Rough figures, taken from calculations and perturbed at random

beta-Si₃N₄ (P6₃/m), Oᵢ–Ge_Si / approximate HSE (remark: the host may rearrange around Ge_Si–O_i(-2)) / (0/−2) level relative to the valence band maximum: 2.29 eV
h-BN (P6₃/mmc), V_N–Mg_B / approximate HSE / binding energy for Mg_B× + V_N• ⇌ (Mg_B-V_N)• (energy cost of separating the pair): 3.51 eV
beta-Ga₂O₃ (C2/m), Zn_Ga–Fe_Ga / approximate HSE / binding energy for Fe_Ga× + Zn_Ga′ ⇌ (Fe_Ga-Zn_Ga)′ (energy cost of separating the pair): 0.18 eV
wurtzite GaN, Sn_Ga–Li_Ga / approximate HSE / (0/−1) level relative to the valence band maximum: 0.75 eV
HfO2 (Pca21), La on Hf's site next to interstitial H / approximate HSE / (+1/0) level's depth below the conduction band minimum: 6.1 eV
C (Fd-3m), Si on C's site next to interstitial H / approximate HSE (remark: Si_C–H_i(0) is lower with its parts further apart) / (0/−1) level relative to the valence band maximum: 3.83 eV
bixbyite In2O3 (Ia-3), Ga on In's site next to a vacancy of In / approximate HSE (remark: the host may rearrange around Ga_In–v_In(+1); the host may rearrange around v_In(+1)) / binding energy for Ga_In× + V_In• ⇌ (Ga_In-V_In)• (energy cost of separating the pair): 0.46 eV
O1 Sn1 (P4/nmm), vacancy-mediated C diffusion on the O sublattice, tetragonal, charge state 0 / approximate r²SCAN / migration energy for two-dimensional diffusion in the (0 0 1) plane: 0.83 eV
α-quartz SiO₂, C_O–B_Si / approximate HSE / (−1/−2) level relative to the valence band maximum: 7 eV
Hf1 O4 Zr1 (Pc), V_O–Y_Hf, an ordered alloy / approximate HSE / (−1/−3) level relative to the valence band maximum: 5.25 eV
As2 Ga1 In1 (P4̄m2), vacancy-mediated Se diffusion on the As sublattice, ordered zinc-blende, charge state +2 / approximate HSE (remark: The guest and the vacancy have formal charges of one sign, so they may repel, and be kept together only by the definition) / migration energy for two-dimensional diffusion in the (0 0 1) plane: 2.05 eV
diamond-cubic Ge (Fd3̄m), V_Ge–P_Ge / approximate HSE / (−2/−3) level relative to the valence band maximum: 0.25 eV
O1 Zn1 (P6₃mc), diffusion of interstitial Mo, wurtzite, charge state +3, unpaired electrons: 3 / approximate r²SCAN (remark: In r2SCAN a form with the displaced host atom further from the guest, or the host further rearranged, lies up to 0.2 eV below the lowest compact form) / migration energy for two-dimensional diffusion in the (0 0 1) plane: 0.8 eV
monoclinic ZrO2 (P21/c), Al on Zr's site next to Ge on Zr's site / approximate HSE (remark: the host may rearrange around Al_Zr–Ge_Zr(+1)) / (+1/0) level relative to the valence band maximum: 1.21 eV
wurtzite AlN (P63mc), Be on Al's site next to C on N's site / approximate HSE (remark: Be_Al–C_N(+6) can rearrange into a lower defect; Be_Al–C_N(+6) may not be converged; Be_Al–C_N(+4) may not be converged) / (+6/+4) level relative to the valence band maximum: 0.51 eV
alpha-Al₂O₃, Zn_Al–C_Al / approximate HSE (remark: C_Al–Zn_Al(-3) has rearranged away from the named sites; the host may rearrange around C_Al–Zn_Al(-3); the host may rearrange around C_Al(-2)) / binding energy for C_Al′′ + Zn_Al′ ⇌ (C_Al-Zn_Al)′′′ (energy cost of separating the pair): -0.38 eV